# Surrogate-model predictions for known or invented materials (not calculations)

We ran ML-r²SCAN+rVV10 on Ni3Ge (space group #62) and found that its formation enthalpy is -0.21 eV atom⁻¹.
We ran ML-hybrid DFT (HSE06) on CaMnHf2O6 (space group #148) and found that its electronic contribution to the dielectric constant is 3.74.
When the lanthanum–potassium anti-site defect pair in LaKSe2 (space group #166) (charge: 0) is calculated with ML-r²SCAN+rVV10, the close anti-site pair energy is 1.24 eV.
We ran ML-DFT (r2SCAN) on CaHf3Cu2Ni10 (space group R-3m) and found that its Drude plasma energy ħΩ_p is 2.64 eV.